## amorphous Ta0.8La0.2O1.97N0.22 on GaSb
ML-r2SCAN with hybrid band edges results
remark: a learned potential made the glass; this method failed a lab check
electron barrier: 1.36 eV

## melt-quenched amorphous Nb2O5–TiO2 (72.4 mol% Nb2O5, 27.6 mol% TiO2)
ML-r2SCAN with HSE06's shift results
remark: a learned potential made the glass; this method failed a lab check
predicted Tauc gap: 4.12 eV

## C7H7NO4 (No. 33)
ML-r2SCAN results
static dielectric constant: 4.26

## ordered Ga0.25Al1.75O3 (No. 148)
ML-r2SCAN results
mean electron effective mass: 0.41 electron masses

## NbS4 (No. 15)
ML-r2SCAN+rVV10 results
remark: without LO-TO splitting
highest zone-center phonon frequency: 538 cm⁻¹

## In2GaSe4Br (C2)
ML-HSE06 results
predicted band gap: 2.13 eV

## CdMnO3 (No. 11)
ML-HSE06, on the structure from r2SCAN+U results
electronic permittivity in HSE06: 5.63

## Zn4AlAsSe4(311) slab (No. 36)
ML-r2SCAN results
surface energy: 0.48 J/m²

## ZnIn2TeSe3 (No. 1)
ML-r2SCAN+rVV10 results
bulk modulus: 36.2 GPa

## Ca2GaAl2 (C2/m)
ML-r2SCAN results
plasma frequency: 3.05 eV

## SmZn2In (Pmma), Zn and In on each other's sites, charge: 0
ML-r2SCAN results
energy to exchange two nearby atoms: 0.52 eV

## melt-quenched amorphous AlO1.17N0.22
ML-r2SCAN results
remark: a learned potential made the glass
static dielectric constant: 8.8

## chalcopyrite copper aluminum ditelluride, Te-site N
ML-r2SCAN+rVV10 with HSE06 band edges results
remark: further charges may be stable
transition level above valence band (0/-1): 0.05 eV

## amorphous Mo57Pb34Al9 oxide
ML-r2SCAN+rVV10 results
remark: a learned potential made the glass
Young's modulus: 36.8 GPa

## melt-quenched amorphous SiO2–CaO–Y2O3 (71.6 mol% SiO2, 23.2 mol% CaO, 5.3 mol% Y2O3)
ML-r2SCAN+rVV10 results
remark: a learned potential made the glass
Young's modulus: 71 GPa

## YPdBi (yttrium palladium bismuthide) (No. 216), Bi-site Au, Δμ at the growth limit of lowest defect ΔH_f
ML-r2SCAN with HSE06 band edges results
remark: further charges may be stable
formation energy with Fermi level in mid gap: 1.90 eV